ML estimates for known or invented materials (not simulated directly)

RhCoP [F-43m]
functional: ML-r2SCAN
shear modulus: 101 GPa

Ba0.5Sr0.5Sn0.5Ge0.5O3/KNbO3 heterojunction, strained to Ba0.5Sr0.5TiO3 (001)
functional: an ML model of a dielectric-dependent hybrid with spin–orbit coupling
remark: this method failed a lab check
electron barrier from the first layer into the second: 0.38 eV

interface between Pt3Sn(111) and Sc2Si2O7(110)
functional: ML-r2SCAN+rVV10 with HSE06 band edges
electron barrier: 2.49 eV

Be3Ca3Sr2Ba4Te12 [P-1]
functional: ML-r2SCAN
electronic permittivity by r2SCAN: 5.94

1T-TaSe2/single-layer HfSe2
functional: ML-r2SCAN+rVV10 with HSE06 band edges
remark: this method failed a lab check
electron barrier: 0.32 eV

Zn2PtMn [Pmmn], (012)-oriented surface
functional: ML-r2SCAN
surface energy: 1.39 J/m²

β-AlGaO3/β-AlGa0.75In0.25O3 heterojunction, strained to β-Al0.5Ga1.5O3 (001)
functional: an ML model of a dielectric-dependent hybrid with spin–orbit coupling
remark: this method failed a lab check
electron barrier from the first layer into the second: -0.41 eV

Zn on SiO2
functional: ML-r2SCAN
remark: a learned potential made the glass
unrelaxed work of separation: 0.21 J/m²

Hf3Sn3RhAg2 [Pmma]
functional: ML-r2SCAN
formation energy: -0.38 eV per atom

Fe2AgNaS4 [Pc], (110)-oriented surface, from the bulk band edges
functional: ML-r2SCAN
ionization potential: 5.89 eV

CrPrB4 [Pbam], Mg_Pr center, at the defect's most favorable μ limit
functional: ML-r2SCAN with HSE06 band edges
remark: further charges may be stable
formation energy with Fermi level in mid gap: 1.32 eV

Fm-3m K2Pt(110) on P3121 AlPO4(10-10)
functional: ML-r2SCAN+rVV10 with HSE06 band edges
valence offset (film less substrate): 5.47 eV

Ca2B6O11 [P21/c], (110) surface
functional: ML-r2SCAN+U+rVV10
ionization potential: 6.47 eV

Pt(111) on YAlO3(001) (orthorhombic perovskite structure)
functional: ML-r2SCAN+rVV10
remark: this method failed a lab check
work of separation: 1.55 J/m²

GaSnRu [Cmcm], (110) surface
functional: ML-RPBE
work function: 4.23 eV

Fe2SrO4 [Fd-3m], (100)-oriented surface
functional: ML-PBEsol
surface energy: 0.72 J/m²

BiGe4Te5 [Immm], (013) surface
functional: ML-r2SCAN+rVV10
work function: 4.34 eV

Ga2OF4 [P-3c1], interstitial F
functional: ML-HSE06
remark: further charges may be stable
transition level above valence band (0/-1): 2.37 eV

CuInSe2(101) [I-42d]/LiC(011) [Immm] stack
functional: ML-r2SCAN+rVV10
remark: this method failed a lab check
work of separation: 0.50 J/m²

Ba2AuN [R-3m], Ba vacancy
functional: ML-HSE06
remark: further charges may be stable
transition level above valence band (0/-1): 0.43 eV

PtTiO4 [I41md]
functional: ML-r2SCAN
predicted band gap: 1.06 eV

barium tritelluride [P-421m], As_Te center
functional: ML-HSE06
remark: further charges may be stable
transition level above valence band (0/-1): 0.57 eV

PdZn2O4 [Imma]
functional: ML-r2SCAN
hole mass: 1.70 m_e

melt-quenched amorphous ZnSiAsSeS (atomic ratio Zn:Si:As:Se:S = 6:5:29:32:28)
functional: ML-r2SCAN+D3
remark: a learned potential made the glass
predicted gap without tail states: 1.88 eV

ordered MoTe0.5S3.5 [P1], S and Te on each other's sites, charge: 0
functional: ML-r2SCAN
energy to exchange two nearby atoms: 0.04 eV

interface between Cd(0001) and BeAl2O4(100)
functional: ML-r2SCAN+rVV10
remark: this method failed a lab check
work of separation: 1.15 J/m²

CrH27C28NO4 [R-3]
functional: ML-r2SCAN
remark: without LO-TO splitting
highest zone-center phonon frequency: 3240 cm⁻¹

C4H7O3N [Pc]
functional: ML-r2SCAN+rVV10
shear modulus: 9.3 GPa

Cr2V6Ca2Sb3O28 [R3]
functional: ML-r2SCAN+U
remark: without LO-TO splitting
highest zone-center phonon frequency: 979 cm⁻¹

Pt2Fe2Zr3Ca2 [P-3m1]
functional: ML-r2SCAN
plasma frequency: 2.50 eV

ZrIrP [F-43m]
functional: ML-r2SCAN
electronic permittivity: 16.8

La(0001) [P63/mmc]/CuGaO2(01-12) [R-3m] stack
functional: ML-r2SCAN+rVV10
remark: this method failed a lab check
work of separation: 2.09 J/m²